Estimates, from a fitted model

# ML-estimated bulk modulus K [gigapascals]
FePSe: 130
O<sub>0.3</sub>Mo<sub>0.7</sub>Ge: 171
Al<sub>0.94</sub>Ga<sub>0.06</sub>HS<sub>2</sub>: 28.8
SrLa<sub>9</sub>Si<sub>4</sub>: 42.0
Gd<sub>0.95</sub>Y<sub>0.05</sub>Ni<sub>2</sub>B<sub>2</sub>N [I4/mmm, #139]: 186
CoMo: 248
ErNiPb [P-62m, #189]: 93
NaBaF<sub>3</sub>: 55
MnNiAs: 99
Ca<sub>0.99</sub>Mg<sub>0.987</sub>Fe<sub>0.01</sub>Mn<sub>0.002</sub>C<sub>2</sub>O<sub>6.011</sub>: 97
TmRb<sub>2</sub>SF<sub>3</sub>: 44.9
Ce2ZnSiO7: 145
ScInSe<sub>3</sub>: 35.4
PdZrSnN: 145
Zr<sub>1.86</sub>Cu<sub>0.6</sub>Ag<sub>0.4</sub>S<sub>4</sub>: 86
MoSe2O8: 29.3
YP12Rh4: 164
MnRhBi: 95
CCoF: 63
V<sub>5</sub>Ge<sub>3</sub>B [P6<sub>3</sub>/mcm, #193]: 169
GaZr2S: 124
Pd<sub>0.7</sub>Zr<sub>0.3</sub>: 161
PrPdP<sub>2</sub>: 104
BaMnTe2O6 [Pnma]: 41.9
P2Se: 14.1
Ga<sub>2</sub>W: 160
Mg<sub>8</sub>Al<sub>5</sub>IN<sub>10</sub>: 125
Ba0.42Ni4Sb3.56Sn8.44: 83
Pb<sub>2</sub>CuWO<sub>6</sub> [P2<sub>1</sub>/c, #14]: 86
TlNb<sub>5</sub>S<sub>8</sub> [Cm, #8]: 88
TlBr3: 12.7
Ho<sub>1.8</sub>B<sub>0.2</sub>S<sub>3</sub>: 85